Estimates, from a fitted model

For each compound: ML-estimated thermal conductivity λ [W/(m K)]; ML-estimated Debye characteristic temperature [K]
Zn3Fe2Zr3O12: 3.82 529
CsSnBiS4: 0.57 171
Zr1.12Ir0.735Pt0.245Sb0.9: 5.8 284
Cu3NbS3.64Se0.36: 3.04 289
Bi3Pb5IO12: 0.80 193
rhombohedral ZnAl4Sb4Se (#160): 8.6 278
Sc2NiO4: 6.5 555
BiTlO2: 1.86 157
SNi2As: 12.6 322
Gd3NbO7: 0.99 422
Mg2Ge0.1Si0.9: 4.71 565
Fe2PbS4: 2.43 215
Hg2TeO: 0.72 123
Zr0.96Nb0.04C0.91: 30.0 691
NdYZn9B6O21: 2.98 455
CrNiO2: 43.8 502
Rb2TiTeO6: 2.47 419
CeFe4Bi12: 1.27 165
Bi2Ru: 3.87 198
Pd(ON3)2: 5.2 206
R3m Tl3SbSe3: 0.318 107
BiPtSCl2: 1.39 166
F-43m Al0.13In0.87Sb: 4.70 211
LaCuTe2: 1.12 213
Na4Ce3BrF18: 1.83 277
Cu0.88Ag0.1InTe1.95Se0.05: 2.31 191
Zn0.88Mg0.12Se: 4.88 269
Ba3Ta0.02Nb0.98MoO8.5: 1.10 323
CdBi2Se4: 0.78 171
N6I6: 2.59 120
Bi4GeSe3: 0.69 159
Mg2Ge0.16Si0.84: 4.27 557